Learned estimates of DFT results for real and hypothetical materials (not simulated directly).

crystal, symmetry, system, functional, remark, result
In₀.₃₇₅Al₀.₅Ga₀.₁₂₅P/GaAs₁₋ₓPₓ (x = 0.5625) on a (110) GaAs substrate, -, -, ML-HSE06 + spin-orbit coupling, this method failed a lab check, barrier height for electrons going from the first layer to the second layer 0.04 eV
Al2Sb, Cmc21, -, ML-r²SCAN, -, bulk elastic modulus 56 GPa
AlSr₃P₃, Pnma, -, ML-HSE06, -, predicted band gap Eg 1.50 eV
HfBa₂O₄, I4/mmm, Na replacing Ba (NaBa), ML-r²SCAN with HSE06 band edges, further charges may be stable, acceptor ionization energy (0/−1) 0.85 eV
RbLaHgSe3, Cmcm, La on Hg's site, ML-DD-RSH-CAM, further charges may be stable, acceptor ionization energy (0/−1) 2.57 eV
ZnS/ZnS₀.₅Se₀.₂₅Te₀.₂₅ on a (110) ZnTe substrate, -, -, ML-HSE06 + spin-orbit coupling, this method failed a lab check, barrier height for holes going from the first layer to the second layer -0.48 eV
Sn₄Cr₃OF₂₃, P6₃mc, -, ML-r²SCAN+U and HSE06, -, static relative permittivity 5.21
fcc Cu, -, dilute-limit Co incorporation, ML-r²SCAN, -, heat of solution ΔH_sol from the pure element 0.53 eV
Al₂MnSeS₃, Cmc2₁, Au replacing Mn (AuMn), ML-r²SCAN with HSE06 band edges, further charges may be stable, (+1/0) charge transition level above the VBM 0.66 eV
SnAg₂Al₄LaSr₉, P3₁21, -, ML-r²SCAN, -, plasma frequency 1.48 eV
Si₀.₅₃₁₂₅Ge₀.₄₃₇₅Sn₀.₀₃₁₂₅/Si₁₋ₓGeₓ (x = 0.09375) on a (110) Ge substrate, -, -, ML-HSE06 + spin-orbit coupling, this method failed a lab check, barrier height for electrons going from the first layer to the second layer -0.26 eV
BeBa₃S₄, I4̄2m, -, ML-r²SCAN, -, static relative permittivity 14.0